Estimated by a model fitted to DFT

Task: estimate the surrogate HSE06 result for a complex of a S_Si substitution and an O atom at an interstitial site in 4H-SiC.
Answer: binding energy for E_F pinned at the valence band's top 0.19 eV

Task: estimate the ML-predicted HSE06 result for interstitial Na beside a La_Hf substitution in baddeleyite-type HfO2 (remark: shallow levels aren't counted).
Answer: transition level below conduction band (0/-2) 0.06 eV